Re (10-10) [P63/mmc]/RuS2 (100) [Pa-3]
functional: ML-r2SCAN+rVV10 with HSE06 band edges
remark: this method failed a lab check
E_c − E_F at the interface: 0.17 eV

Sr3Mg3Mn2Al4 (space group P21/c)
functional: ML-r2SCAN
elastic shear modulus: 26.3 GPa

SrCa4Ir5 (space group P1, No. 1)
functional: ML-r2SCAN
bare plasma frequency ω_pl: 2.24 eV

non-crystalline Ga44As15Se41
functional: ML-r2SCAN+rVV10
remark: a learned potential made the glass
density (d): 4.92 g/cm³

Sc4AlSi2Ni3Au5 (space group Cm, No. 8)
functional: ML-rev-vdW-DF2
predicted bandgap energy: 0.00 eV

MgCdSi2P4 (space group I-4, No. 82), substitutional gallium on the silicon site
functional: an ML model of the study of a defect (r2SCAN, against HSE06's band edges, with one trapped carrier's self-interaction removed)
remark: further charges may be stable
mid-gap defect formation energy in the most favourable chemical-potential limit: 0.59 eV

film of Pb (111) on orthorhombic perovskite-structured YAlO3 (001)
functional: ML-r2SCAN+rVV10
remark: this method failed a lab check
separation work: 0.57 J/m^2

KEuAsSe3 (space group P21/c, No. 14), (100) face
functional: ML-r2SCAN+rVV10
surface energy σ: 0.34 J/m^2

C16H22Ni2O14As4 (space group P-1, No. 2)
functional: ML-r2SCAN+rVV10
electron effective mass m*: 8.1 m0

Sr5Si2P6 (space group Pbam), (100) surface, from the bulk band edges
functional: ML-r2SCAN+rVV10
valence band maximum below the vacuum level: 2.88 eV

aluminum nitride (AlN) (space group P63mc, No. 186), substitutional carbon on the nitrogen site
functional: ML-HSE06
remark: further charges may be stable
(0/1-) charge transition level above the VBM: 1.71 eV

Ca2Ru2Si2Se (space group C2/m, No. 12)
functional: ML-r2SCAN
bare plasma frequency ω_pl: 2.80 eV